Q: What does ML-r²SCAN shifted to the HSE06 gap give for orthorhombic AlV3O9 (P212121)?
A: The direct absorption edge (α = 1 μm⁻¹) is 4.1 eV.

Task: estimate the ML-r²SCAN+U result for hexagonal Ni3As5N3O25 (P-62m).
Answer: C12 37 GPa

Q: What does ML-r2SCAN give for cubic RhGeCoAu (F-43m)?
A: The universal anisotropy index A^U is 1.4.

Task: estimate the ML-r²SCAN+rVV10 with HSE06 band edges result for P63/mmc NbSe2(0001) on Ibam GeSe2(010) (remark: this method failed a lab check).
Answer: p-type SBH 0.7 eV

Task: estimate the ML-r2SCAN result for Hf4Ag3Mg (P4mm).
Answer: Debye temperature (ΘD) 259 K

Q: What does ML-r²SCAN+rVV10 give for BeH11C15N4 (P-1)?
A: The calculated density is 1.4 g/cm³.

Task: estimate the ML-r²SCAN+U result for NiAg2AlO4 (P-3m1).
Answer: minimum plasma energy ħω_p 1.2 eV

Q: What does ML-r2SCAN give for Sc2Rh5Ir (Pbam)?
A: The imaginary dielectric function ε2 (interband only) at 3 eV is 16.

Task: estimate the ML-r²SCAN+U result for monoclinic CaFe3O(PO4)3 (P21/m).
Answer: maximum phonon gap width Δω_max 224 cm-1

Q: What does ML-r2SCAN give for monoclinic HfPN3 (C2/c)?
A: The mdh* is 2.1 mₑ.

Task: estimate the ML-r2SCAN result for tetragonal Ni2Mg17 (I4/mmm).
Answer: smallest principal value of unscreened ħω_p 4.6 eV

Q: What does ML-r²SCAN+U give for tetragonal TaMn21SnMoO46 (P42nm)?
A: The dE_g/dP is 6 meV/GPa.